ML-r²SCAN predicts that Be on InAlAs2(001) has an interfacial energy γ of 1.58 J m⁻².

an ML model of a dielectric-dependent hybrid + spin-orbit coupling gives a SrSn0.5Ti0.5O3/SrTiO3 heterostructure, coherently strained to (001)-oriented La0.5Bi0.5InO3 (remark: this method failed a lab check) a barrier height for holes going from SrSn0.5Ti0.5O3 to SrTiO3 of -0.58 eV.

ML-r2SCAN+rVV10 gives Li2PtS3 in C2/m (at 300 K) a monoisotopic lattice thermal conductivity of 4.2 W m-1 K-1.

ML-HSE predicts that the (1-10) CuSe6Br2 surface in #2 (from the bulk band edges) has an IP of 6.08 eV.

ML-r²SCAN predicts that Y3S4 (yttrium sulfide) in #12 has an enthalpy of formation of -2.37 eV per atom.

ML-r2SCAN+rVV10 predicts that SrAgScS3 (strontium silver scandium sulfide) in #11 has an estimated VBM–CBM gap of 1.00 eV.

ML-r2SCAN+rVV10 predicts that the Li(110)–MoC(10−11) interface (remark: this method failed a lab check) has a work of separation (WoS) of 2.14 J m⁻².

ML-r2SCAN+rVV10 gives Ir(001) on Mo-ended MoB2(0001) (rhombohedral MoB2 structure) (remark: this method failed a lab check) a work of separation (WoS) of 6.31 J m⁻².

ML-r2SCAN+rVV10 predicts that amorphous silicon sodium boron oxide (Na/(Si+Na+B) = 0.12, B/(Si+Na+B) = 0.1) (remark: a learned potential made the glass) has a mass per unit volume of 2.22 g/cc.

ML-r2SCAN+rVV10 predicts that Ta9InAg8Na2Cs20Te40 in #22 has a K0 of 14.4 GPa.

ML-r2SCAN and r2SCAN+rVV10 predicts that ZnSiAsP in #1 has a static k value of 11.8.

ML-r²SCAN gives amorphous Si61Sr29Y10 oxide (remark: a learned potential made the glass) a formation energy of -3.15 eV per atom.

ML-HSE06 with spin-orbit coupling gives MgSeSiAl3 in #9 an estimated VBM–CBM gap of 0.10 eV.

ML-r2SCANh predicts that C22H26CdN4O6 in #5 (remark: without LO-TO splitting) has a highest phonon wavenumber at q = 0 (without LO–TO splitting) of 3406 cm^-1.

ML-r2SCAN with HSE06's shift predicts that a-Zr–Na–Te–S (40 at.% Zr, 11 at.% Na, 8 at.% Te and 41 at.% S) (remark: a learned potential made the glass; this method failed a lab check) has an estimated optical band gap (Tauc) of 2.34 eV.

ML-r2SCAN+rVV10 with HSE06 band edges predicts that R3m InGaZnO4(11-20) contacted by Fm-3m YB12(110) (remark: this method failed a lab check) has an electron barrier height of -0.11 eV.

ML-r²SCAN predicts that PbAl2(SeO3)4 in P1 has an estimated VBM–CBM gap of 4.28 eV.

ML-r²SCAN gives a (0001) slab of Rh2Ga2Ge (rhodium gallium germanide) in #164 an electron work function of 4.69 eV.

ML-r²SCAN predicts that Ru3GaGe2 in P4/mmm has a plasma frequency ωp of 6.28 eV.

ML-r²SCAN gives Ba2Sr3Ag2 intermetallic in #12 a plasma frequency ωp of 2.18 eV.

ML-r2SCAN+U predicts that the (101) surface of CaLaCoO4 in I4mm has an IP of 4.13 eV.

ML-r²SCAN gives the (-111) surface of SmWSe3N in P-1 a surface formation energy of 0.27 J m⁻².

ML-r2SCAN+rVV10 predicts that the Al(001)–Zr-terminated SrZrO3(101) interface (remark: this method failed a lab check) has a work of separation (WoS) of 1.31 J m⁻².

ML-RPBE gives the (001) surface of Ba6Te5S in C2/m a RPBE adsorption energy of Cl of -0.64 eV.